{"formula": "Fe2AsB2(110) slab", "sg": "I-43m", "xc": "ML-RPBE", "energy of oxygen adsorption with the revised Perdew–Burke–Ernzerhof (RPBE) functional [eV]": -0.32}
{"formula": "PdTi7O16", "sg": "P1", "case": "(10-1) surface", "xc": "ML-r2SCAN meta-GGA", "γ_surf [J m⁻²]": 1.09}
{"formula": "P42/mnm MgSb2O6(100) on P2/c Lu2WO6(001)", "xc": "ML-r²SCAN+rVV10", "remark": "this method failed a lab check", "separation work [J m⁻²]": 2.21}
{"formula": "Y2Ta3AlCu22Pd12", "sg": "P21/m", "case": "neutral vacancy on the Cu sublattice (V_Cu), Cu-rich regime", "xc": "ML-r2SCAN meta-GGA", "ΔEf [eV]": 0.81}
{"formula": "interface between Y5Ge3 and ZnSe(110)", "xc": "ML-r2SCAN meta-GGA", "interface energy [J m⁻²]": -1.45}
{"formula": "a-Sn0.73Hf0.12Ga0.11In0.04O1.925", "xc": "ML-r²SCAN with HSE06's shift", "remark": "a learned potential made the glass; this method failed a lab check", "estimated optical gap E_opt from Tauc extrapolation [eV]": 2.61}
{"formula": "a-B0.75Ca0.25O1.375", "xc": "ML-r²SCAN+rVV10", "remark": "a learned potential made the glass", "Young's modulus (Y) [GPa]": 57}
{"formula": "Sr5SnSe9", "sg": "Cmce", "xc": "ML-r²SCAN+rVV10", "hole effective mass [mₑ]": 1.27}
{"formula": "Zn2CdRh15Se2S", "sg": "Amm2", "case": "Rh_Zn + Zn_Rh antisite pair, charge: 0", "xc": "ML-r2SCAN meta-GGA", "E_f (close antisite pair) [eV]": 0.36}
{"formula": "a-Sr0.44Hf0.43Al0.07Zr0.06O1.525", "xc": "ML-r²SCAN with HSE06's shift", "remark": "a learned potential made the glass; this method failed a lab check", "estimated optical gap E_opt from Tauc extrapolation [eV]": 5.38}
{"formula": "CaHf2N3(010) slab", "sg": "Immm", "xc": "ML-RPBE", "energy of nitrogen adsorption with the revised Perdew–Burke–Ernzerhof (RPBE) functional [eV]": 0.19}
{"formula": "Ga2ZnFeO6", "sg": "R-3", "case": "evaluated at temperature T = 300 K", "xc": "ML-r²SCAN+U", "lattice thermal conductivity κl in the absence of isotopic disorder [W m-1 K-1]": 5.2}
{"formula": "bilayer of Li2WS4", "xc": "ML-r²SCAN+rVV10", "remark": "this method failed a lab check", "interfacial work of separation [J m⁻²]": 0.179}
{"formula": "iodine in platinum at 550 K", "xc": "ML-r2SCAN meta-GGA", "free energy of grain boundary segregation [eV]": -1.04}
{"formula": "Sn4Ir3O14", "sg": "Cmmm", "case": "neutral Ir vacancy, Ir-rich", "xc": "ML-r2SCAN meta-GGA", "ΔEf [eV]": 5.49}
{"formula": "P-3m1 ZrTe2(0001) on Immm LiC(101)", "xc": "ML-r²SCAN+rVV10", "remark": "this method failed a lab check", "separation work [J m⁻²]": 0.24}